Within ML-r2SCAN meta-GGA, the Ru/F-terminated diamond (111) interface is found to have an interface energy per unit area of -2.4 J/m^2.